Estimates, from a fitted model

For each compound: ML-estimated enthalpy of formation [eV/atom]; ML-estimated Debye temperature Θ_D [K]; ML-estimated bulk modulus [GPa]; ML-estimated T_m [kelvin]
Pr3O4Br | -3.6, 310, 85, 2150
auric iodide | -0.06, 104, 13.0, 504
MnBr2O6 | -0.43, 247, 21.5, 539
Sn3V5 | -0.18, 344, 118, 1624
InLi3N2 | -0.49, 580, 89, 1287
In6S | -0.18, 154, 38.3, 511
europium oxide fluoride (P4/nmm) | -3.8, 356, 127, 2021
Ga2Se2S | -0.9, 256, 44.0, 1264
Al2FeI2O11 | -1.5, 454, 91, 1145
Ir3Sn2Br12Cl4 | -0.67, 130, 15.1, 543
PdGd2CaO5 | -3.0, 386, 143, 2211
copper diiodide | -0.23, 134, 17.6, 649
Fd-3m PrNa | 0.05, 157, 18.3, 769
Se0.82Te0.18 | -0.01, 157, 16.9, 565
Na3Ca3Mo2I3O18 | -1.9, 310, 45.9, 1091
Ho3In | -0.40, 186, 52, 1549
InAl5Sb6 | -0.23, 272, 55, 1134
ClBrO3 | -0.07, 174, 10.7, 259
LaS4 | -1.4, 269, 45.2, 1213
MoNi2TmP3 | -0.9, 438, 171, 1796
C2/c OsSe4 | -0.23, 172, 26.2, 887
R-3 Ni8Al41 | -0.28, 487, 104, 1031
NbHf | -0.07, 164, 127, 2139
Ga2Zn0.05Hg0.95Se4 | -0.62, 209, 40.9, 1177
HO3 | -0.03, 270, 8.3, 234
RbSi3Br13 | -1.1, 116, 8.6, 355
NaAsF4 | -2.5, 240, 16.4, 457
Fm-3m Co2GeGa | -0.29, 373, 182, 1313
Pd6Sc5 | -0.9, 283, 124, 1674
Ga13Cu7 | -0.12, 328, 96, 684
Ta4Cs6S3Cl12O16 | -2.1, 165, 16.0, 813
Pnma RhYO3 | -2.5, 473, 195, 2056